These calculated values have been blurred a little, so none is exact

gallium arsenide, N atom occupying an As lattice site paired with an As-site vacancy (N$_{As}$–V$_{As}$) by approximate HSE (remark: N_As–v_As can rearrange into a lower defect; v_As can rearrange into a lower defect) => complex binding energy (N$_{As}^{0}$ + V$_{As}^{-}$ -> (N$_{As}$–V$_{As}$)$^{-}$, positive = bound) 0.5 eV
monoclinic HfO2 in P21/c, F on O's site next to interstitial N by approximate HSE (remark: F_O–N_i can rearrange into a lower defect; N_i can rearrange into a lower defect) => complex binding energy (F$_{O}^{+}$ + N$_{i}^{-}$ -> (F$_{O}$–N$_{i}$)$^{0}$, positive = bound) 0.52 eV
α-quartz SiO2 in P3221, C on O's site next to S on O's site by approximate HSE => complex binding energy (Fermi energy at mid-gap, positive = bound) 0.58 eV
gallium nitride, As atom occupying a N lattice site paired with a Li atom occupying a Ga lattice site (As$_{N}$–Li$_{Ga}$) by approximate HSE (remark: As_N–Li_Ga can rearrange into a lower defect) => trap level E$_{t}$ − E$_{v}$ (−/2−) 1.82 eV
monoclinic zirconia, Hf atom occupying a Zr lattice site paired with a Nb atom occupying a Zr lattice site (Hf$_{Zr}$–Nb$_{Zr}$) by approximate HSE => complex binding energy (Fermi energy at the conduction band edge, positive = bound) -0.1 eV
wurtzite ZnO in P63mc, Cu on Zn's site next to interstitial Li by approximate HSE => trap level E$_{t}$ − E$_{v}$ (+/0) 1.58 eV
4H-SiC in P63mc, Al on Si's site next to Mg on Si's site by approximate HSE => trap level E$_{t}$ − E$_{v}$ (2−/3−) 2.08 eV
HZO in Pc, La atom occupying a Hf lattice site paired with a W atom occupying a Hf lattice site (La$_{Hf}$–W$_{Hf}$), an ordered alloy by approximate HSE (remark: some electrons of La_Hf–W_Hf(-4) may be the host's own; some electrons of La_Hf–W_Hf(-5) may be the host's own; La_Hf–W_Hf(-5) may not be converged) => trap level E$_{t}$ − E$_{v}$ (4−/5−) 5.3 eV
θ-Al2O3 in C2/m, N on O's site next to a vacancy of Al by approximate HSE (remark: N_O–v_Al can rearrange into a lower defect) => complex binding energy (N$_{O}^{+}$ + V$_{Al}^{-}$ -> (N$_{O}$–V$_{Al}$)$^{0}$, positive = bound) 2.8 eV
silicon, substitutional Au paired with substitutional Sb (Au$_{Si}$–Sb$_{Si}$) by approximate HSE (remark: at or just beyond a band edge in HSE06) => trap depth E$_{c}$ − E$_{t}$ (−/2−) -1.09 eV
aluminum nitride, Ge atom occupying an Al lattice site paired with a Sc atom occupying an Al lattice site (Ge$_{Al}$–Sc$_{Al}$) by approximate HSE => complex binding energy (neutral pair from neutral constituents, positive = bound) 0.01 eV
hexagonal boron nitride, C atom occupying a N lattice site paired with an O atom occupying a N lattice site (C$_{N}$–O$_{N}$) by approximate HSE => complex binding energy (Fermi energy at mid-gap, positive = bound) 1.7 eV
cubic indium oxide, Al atom occupying an In lattice site paired with a Hf atom occupying an In lattice site (Al$_{In}$–Hf$_{In}$) by approximate HSE => complex binding energy (Fermi level at the host's own trapped hole's level, positive = bound) 0 eV
magnesium oxide, diffusion of interstitial Cr, charge state +3, unpaired electrons: 3 by approximate r²SCAN (remark: 1 of the search's elastic bands or relaxations gave no result, which could hide a lower path; In r2SCAN a form with the displaced host atom further from the guest, or the host further rearranged, lies up to 0.8 eV below the lowest compact form) => energy barrier for three-dimensional migration 1.71 eV
zircon (ZrSiO$_{4}$), N atom occupying an O lattice site paired with an O-site vacancy (N$_{O}$–V$_{O}$) by approximate HSE (remark: N_O–v_O(+1) has rearranged away from the named sites) => complex binding energy (N$_{O}^{-}$ + V$_{O}^{2+}$ -> (N$_{O}$–V$_{O}$)$^{+}$, positive = bound) 1.31 eV
A-type lanthanum oxide, F atom occupying an O lattice site paired with a N atom occupying an O lattice site (F$_{O}$–N$_{O}$) by approximate HSE (remark: the host may rearrange around F_O–N_O(+6); F_O–N_O(+6) may not be converged; the host may rearrange around F_O–N_O(+5); F_O–N_O(+5) may not be converged) => trap depth E$_{c}$ − E$_{t}$ (6+/5+) 4.4 eV